crystal & symmetry & case & functional & remark & result \\
\hline
β-Al0.5In0.25Ga1.25O3/β-Al0.75In0.25GaO3 on β-AlIn0.5Ga0.5O3(010) & - & - & an ML model of a dielectric-dependent hybrid+SOC & this method failed a lab check & barrier height for electrons going from the first layer to the second layer 0.3 eV \\
Sr6SnO8 & P4/nmm & - & ML-r²SCAN & - & static relative permittivity 13 \\
KBaPdTaO₆(112̄0) & #186 & - & ML-r2SCAN+rVV10 & - & E_surf 1.4 J/m2 \\
Ba₂PtO₄ & #11 & - & ML-HSE & - & estimated band gap 2.0 eV \\
β-Ga₁.₅In₀.₅O₃/β-Al₀.₇₅In₀.₅Ga₀.₇₅O₃ interface (substrate: β-Al₁.₅In₀.₅O₃(2̄01)) & - & - & an ML model of a dielectric-dependent hybrid+SOC & this method failed a lab check & barrier height for electrons going from the first layer to the second layer 0.4 eV \\
Hg₂CdTe₃ & #36 & - & ML-r2SCAN+rVV10 & - & bulk modulus 43 GPa \\
F-43m ScPtSb(110) on Pmn21 Ag3PS4(100) & - & - & ML-r2SCAN+rVV10 & this method failed a lab check & work of separation per unit area 1.2 J/m2 \\
Fe (110) on top of CaWO₄ (001) (scheelite structure) & - & - & ML-r2SCAN+rVV10 & this method failed a lab check & interface separation energy 1.1 J/m2 \\
Ga & #194 & dilute La solute & ML-r²SCAN & - & enthalpy of solution from the pure element -0.6 eV \\
Mn3SbO8 & P2 & - & ML-r2SCAN+U & - & estimated band gap 0.1 eV \\
non-crystalline TaSiScOx (Ta:Si:Sc = 61:27:12) & - & - & ML-r²SCAN & a learned potential made the glass & per-atom formation energy -3.0 eV/atom \\
Ru2Si3 & Pbcn & In on Si's site & ML-DD-RSH-CAM & further charges may be stable & acceptor level (0/-) above Ev 0.0 eV \\
C₁₀H₈F₆Te₄Tl₂ & #14 & - & ML-r2SCAN+rVV10 & - & effective mass of holes 1.3 mₑ \\
cubic NbC (100) covered by D03 LaMg₃ (100) & - & - & ML-r2SCAN+rVV10 & this method failed a lab check & work of separation per unit area 2.0 J/m2 \\
Ba2AgAlS4 & P21/m & - & ML-r2SCAN+rVV10 & without LO-TO splitting & ω_max(Γ) 470 cm-1 \\
RaCd₂P₂ & #164 & phosphorus vacancy & ML-r2SCAN+rVV10 with HSE06 band edges & further charges may be stable & donor level (+/0) above Ev 1.1 eV \\
amorphous Si54Al35Y11 oxynitride with 29% N & - & - & ML-HSE & a learned potential made the glass & estimated energy gap including band tails 4.5 eV \\
amorphous As50Te31Se19 & - & - & ML-r2SCAN with HSE06's shift & a learned potential made the glass; this method failed a lab check & estimated Tauc band gap 0.9 eV \\
C4H7CdBrN2OS2 & P21/c & - & ML-r2SCAN+rVV10 & - & effective mass of holes 4 mₑ \\
CaPb₃Fe₄O₄(BO₃)₄ & #6 & - & ML-r2SCAN+U+rVV10 & - & formation energy -2.1 eV/atom \\
Fm-3m Rh(100) on Cmc21 BaZnF4(110) & - & - & ML-r2SCAN+rVV10 with HSE06 band edges & this method failed a lab check & electron injection barrier 3.2 eV \\
non-crystalline NbGeOx (Nb:Ge = 57:43) & - & - & ML-r2SCAN with HSE06's shift & a learned potential made the glass; this method failed a lab check & estimated Tauc band gap 4.5 eV \\
non-crystalline TaZrNbOx (Ta:Zr:Nb = 49:38:13) & - & - & ML-r2SCAN+rVV10 & a learned potential made the glass & modulus of elasticity in tension 103 GPa \\
Ba₅PdAu₄ & #123 & - & ML-r²SCAN & - & estimated band gap 0.0 eV \\